C2/m HgCdO2 (100)/C2/c Nb2O5 (100) heterojunction, fit 3 | ML-r²SCAN+rVV10 with HSE06 band edges | barrier height for holes going from HgCdO2 to Nb2O5 0.97 eV
Zr2HfSe6 [P-31m, trigonal], Hf-on-Se antisite (Hf_Se) | ML-DD-RSH-CAM (remark: further charges may be stable) | (0/-) charge transition level above the VBM 1.22 eV
P6_3/mmc AlTi4N3 (0001)/P4/mmm CuAu (001) stack, fit 2 | ML-r²SCAN+rVV10 (remark: this method failed a lab check) | work per unit area to separate the interface into two free surfaces 4.69 J/m2
a-Ba0.7Al0.3O1.15/1L WSe2 insulator-semiconductor interface | ML-r²SCAN with hybrid band edges (remark: a learned potential made the glass; this method failed a lab check) | conduction band offset (Ba0.7Al0.3O1.15 relative to WSe2) 2.78 eV
potassium hexachlorotantalate(IV) (K2TaCl6) [I4/mmm, tetragonal] | ML-r²SCAN+rVV10 | me* 2.09 m₀
RhAg2CO2F6 [P-1, triclinic] | ML-HSE06 hybrid DFT | estimated band-gap energy 1.11 eV
Ag5Ca [P6/mmm, hexagonal] | ML-r2SCAN meta-GGA | bulk modulus B0 75 GPa
CsAuThSb3 [Cmcm] | ML-r²SCAN+rVV10 | me* 0.57 m₀
Fm-3m Pt(100) on I-42d CaGeN2(100) | ML-r²SCAN+rVV10 with HSE06 band edges (remark: this method failed a lab check) | Schottky barrier to the conduction band 2.65 eV
Ga3YSr2O8 [P4/mmm, tetragonal] | ML-r²SCAN+U | me* 0.36 m₀
Ga3VS8 [Cmc21] | ML-r²SCAN+U | mh* 2.27 m₀
SrPtS2O8 [C2/m, monoclinic] | ML-r2SCAN meta-GGA | me* 2.56 m₀
Sn4AgGa2MgSr [P3m1, trigonal] | ML-r2SCAN meta-GGA | intraband plasma frequency 4.31 eV
amorphous Si17.4Al10.2Sr8.5B6.4O36.9N20.7 | ML-r²SCAN+rVV10 (remark: a learned potential made the glass) | volumetric mass density 3.10 g cm⁻³
PbSe3O8 [R-3m, rhombohedral] | ML-r²SCAN+rVV10 and HSE06 | total (electronic + ionic) dielectric constant 12.4
bismuth in copper at 750 K | ML-r2SCAN meta-GGA | free energy of grain boundary segregation -1.02 eV
Mg2V2O7 [P-1], F on O's site | ML-r²SCAN with HSE06 band edges (remark: further charges may be stable) | (+/0) charge transition level above the VBM 2.69 eV
La2Sn5 on Ge(110) | ML-r2SCAN meta-GGA | specific interface energy γi 0.27 J/m2
R-3m Sr3V2O8 (0001)/Fm-3m MgSe (100) stack | ML-r²SCAN+rVV10 (remark: this method failed a lab check) | work per unit area to separate the interface into two free surfaces 0.61 J/m2
Tl (0001)/NbO (110) interface | ML-r²SCAN+rVV10 (remark: this method failed a lab check) | reversible work per unit area to separate the interface into two free surfaces 1.67 J/m2
AuIrCa2N [P4/mmm, tetragonal] | ML-r2SCAN meta-GGA | intraband plasma frequency 5.19 eV
MoWSe4 [P-6m2, hexagonal], neutral W vacancy (V_W), W-rich | ML-r²SCAN+rVV10 | formation energy 5.68 eV
AlTi2SrN [Imm2, orthorhombic] | ML-r²SCAN+rVV10 | modulus of rigidity 57 GPa
Cs2C12Te3 [P6/mmm] | ML-r2SCAN meta-GGA | bulk resistivity at room temperature 13.4 μΩ cm